amorphous SiO2-B2O3-ZnO (28.1 mol% ZnO and 17 mol% B2O3, balance SiO2) was studied in ML-r2SCAN+rVV10 (remark: a learned potential made the glass), where its energy of formation ΔE_f equals -2.57 eV/atom.
amorphous B19H38Sb4W39 (2.093 g/cm3) was studied in ML-r2SCAN+rVV10 (remark: a learned potential made the glass), where its energy of formation ΔE_f equals 0.27 eV/atom.
Within ML-r2SCAN+rVV10, amorphous Co69H31 at 1.683 g/cm³ (remark: a learned potential made the glass) is found to have an energy of formation ΔE_f of 0.20 eV/atom.
Within ML-r2SCAN+rVV10, amorphous Ge38S24Te38 (remark: a learned potential made the glass) is found to have an energy of formation ΔE_f of -0.06 eV/atom.
amorphous Ge0.78B0.13H0.09 (2.285 g/cm3) was studied in ML-r2SCAN+rVV10 (remark: a learned potential made the glass), where its energy of formation ΔE_f equals 0.33 eV/atom.
amorphous Ta70Ga22Al8 oxide was studied in ML-r2SCAN+rVV10 (remark: a learned potential made the glass), where its energy of formation ΔE_f equals -2.85 eV/atom.
amorphous Si81Ir10W9 oxide was studied in ML-r2SCAN+rVV10 (remark: a learned potential made the glass), where its energy of formation ΔE_f equals -2.76 eV/atom.
Within ML-r2SCAN+rVV10, amorphous ZrO2-ZnO-Y2O3 (30.2 mol% ZnO and 4.2 mol% Y2O3, balance ZrO2) (remark: a learned potential made the glass) is found to have an energy of formation ΔE_f of -3.24 eV/atom.
amorphous MgO/In2O3-doped SnO2 (19.6 mol% MgO and 3.1 mol% In2O3) was studied in ML-r2SCAN+rVV10 (remark: a learned potential made the glass), where its energy of formation ΔE_f equals -1.92 eV/atom.
Within ML-r2SCAN+rVV10, amorphous HfO2-La2O3-MgO (24.2 mol% La2O3 and 13.7 mol% MgO, balance HfO2) (remark: a learned potential made the glass) is found to have an energy of formation ΔE_f of -3.69 eV/atom.
amorphous Si0.63B0.37OxNy (N/(N+O) = 0.45) was studied in ML-r2SCAN+rVV10 (remark: a learned potential made the glass), where its energy of formation ΔE_f equals -1.90 eV/atom.
amorphous Co45Si19Zr36 was studied in ML-r2SCAN (remark: a learned potential made the glass), where its energy of formation ΔE_f equals -0.34 eV/atom.
amorphous CaO-SiO2-P2O5 (48.2 mol% SiO2 and 2.6 mol% P2O5, balance CaO) was studied in ML-r2SCAN+rVV10 (remark: a learned potential made the glass), where its energy of formation ΔE_f equals -3.17 eV/atom.
Within ML-r2SCAN+rVV10, amorphous Hf0.94Al0.06OxNy (N/(N+O) = 0.15) (remark: a learned potential made the glass) is found to have an energy of formation ΔE_f of -3.38 eV/atom.
Within ML-r2SCAN+rVV10, amorphous Si0.95Zr0.05OxNy (N/(N+O) = 0.81) (remark: a learned potential made the glass) is found to have an energy of formation ΔE_f of -1.41 eV/atom.
Within ML-r2SCAN, amorphous B32Co61W7 (remark: a learned potential made the glass) is found to have an energy of formation ΔE_f of 0.00 eV/atom.